Values estimated by a neural network for known or invented materials (not calculations):

ML-r2SCAN predicts that In₇Pd₅ (No. 12) has an unscreened plasma frequency of 5.11 eV.
ML-r2SCAN predicts that Y3PdIn3Si2 (P-62m) has an unscreened plasma frequency of 3.18 eV.
ML-r2SCAN gives Ti₂MoGa (No. 29) an unscreened plasma frequency of 2.77 eV.
ML-r2SCAN predicts that FeMgAl (No. 129) has an unscreened plasma frequency of 4.55 eV.
ML-r2SCAN gives Mg3Rh2F (P4/mmm) an unscreened plasma frequency of 4.64 eV.
ML-r2SCAN gives Ta₃Ni₁₂Ca (No. 8) an unscreened plasma frequency of 2.32 eV.
ML-r2SCAN gives Gd₂Pd₄AlGe₃ (No. 115) an unscreened plasma frequency of 4.36 eV.
ML-r2SCAN gives BaSr₂Pd (No. 63) an unscreened plasma frequency of 1.88 eV.
ML-r2SCAN gives YSc₅Mg₆ (No. 71) an unscreened plasma frequency of 3.12 eV.
ML-r2SCAN+rVV10 gives ordered CaY₂Te₁.₅S₁.₅ (No. 164) an unscreened plasma frequency of 2.53 eV.
ML-r2SCAN predicts that TaPd₂ (No. 83) has a plasma energy ħω_p (r2SCAN) of 4.17 eV.
ML-r2SCAN predicts that Ti₅PdZn₄ (No. 47) has an unscreened plasma frequency of 3.20 eV.
ML-r2SCAN predicts that LaZn3InPt2 (Fm-3m) has an unscreened plasma frequency of 4.60 eV.
ML-r2SCAN gives Zr4Pd3Pt (Pm) an unscreened plasma frequency of 2.88 eV.
ML-r2SCAN predicts that Y₂PdRu (No. 123) has an unscreened plasma frequency of 4.42 eV.
ML-r2SCAN gives Mn₂Pd₃Sn (No. 12) an unscreened plasma frequency of 3.52 eV.
ML-r2SCAN, from the Fermi surface predicts that TaV₂B₂ (No. 127) has a mean plasma frequency of 4.32 eV.
ML-r2SCAN gives V₆FeIr (No. 38) an unscreened plasma frequency of 4.20 eV.
ML-r2SCAN gives SrCa₂Ag₂ (No. 127) an unscreened plasma frequency of 3.47 eV.
ML-r2SCAN gives AuSi (No. 62) an unscreened plasma frequency of 3.66 eV.
ML-r2SCAN gives Sr₂PdLiO₆ (No. 8) an unscreened plasma frequency of 1.02 eV.
ML-r2SCAN predicts that Pr3Zn2GaPt12 (P2/m) has an unscreened plasma frequency of 3.18 eV.
ML-r2SCAN predicts that Fe₅NiAl₆ (No. 65) has an unscreened plasma frequency of 2.54 eV.
ML-r2SCAN gives CuMnS₂ (No. 62) an unscreened plasma frequency of 1.72 eV.
ML-r2SCAN predicts that Cr₂PtC (No. 59) has an unscreened plasma frequency of 2.50 eV.
ML-r2SCAN predicts that Y₅In₅CuAg₂ (No. 123) has an unscreened plasma frequency of 3.38 eV.
ML-r2SCAN predicts that Y₈Sc₄Al₆Ga₃P₃ (No. 123) has an unscreened plasma frequency of 1.90 eV.
ML-r2SCAN predicts that La₆ZrSn₁₃MoPd (No. 221) has an unscreened plasma frequency of 3.11 eV.
ML-r2SCAN gives Er₂Sb₃Si (No. 166) an unscreened plasma frequency of 3.63 eV.
ML-r2SCAN predicts that Zr2NiGa (Amm2) has an unscreened plasma frequency of 3.38 eV.
ML-r2SCAN predicts that Zr₁₆FeNiIr₆ (No. 47) has an unscreened plasma frequency of 2.41 eV.
ML-r2SCAN predicts that NbMgZnAg (No. 166) has an unscreened plasma frequency of 4.42 eV.